Machine-learning estimates, not calculations

At the ML-estimated r2SCAN+rVV10 level, ErMg(110) deposited on Ag(111) shows a work of separation of 2.3 J/m². According to ML-estimated r2SCAN+rVV10, CuAl₂(110) deposited on BaSiO₃(001) (remark: this method failed a lab check: work of separation) has a work of separation of 1.1 J/m². At the ML-estimated r2SCAN+rVV10 level, As(0001) deposited on CaF₂(111) (remark: this method failed a lab check: work of separation) shows a work of separation of 0.3 J/m². At the ML-estimated r2SCAN+rVV10 level, Mg₃NF₃(100) deposited on AgLaOS(102) shows a work of separation of 1.1 J/m². According to ML-estimated r2SCAN+rVV10, Ti₃Se₄(10-10) deposited on Ti₃InN(110) has a work of separation of 2.6 J/m². At the ML-estimated r2SCAN+rVV10 level, Cr(100) deposited on Na₂PtO₂(010) (remark: this method failed a lab check: work of separation) shows a work of separation of 1.9 J/m². At the ML-estimated r2SCAN+rVV10 level, C2 Ni5Ge3(100) on P63/mmc GaSe(0001) (remark: this method failed a lab check: work of separation) shows a work of separation of 0.7 J/m². At the ML-estimated r2SCAN+rVV10 level, Cu(110) deposited on SrCaSi(100) (remark: this method failed a lab check: work of separation) shows a work of separation of 2 J/m². At the ML-estimated r2SCAN+rVV10 level, TiRu(100) deposited on SrNb₄O₆(001) shows a work of separation of 3.6 J/m². At the ML-estimated r2SCAN+rVV10 level, WSi₂(110) deposited on NiB(110) shows a work of separation of 4.1 J/m². According to ML-estimated r2SCAN+rVV10, Cmcm VB(010) on Immm Nb3B4(001) has a work of separation of 4.8 J/m². According to ML-estimated r2SCAN+rVV10, SiC(111)B [F-43m] deposited on cubic HfO₂(111) has a work of separation of 1.9 J/m².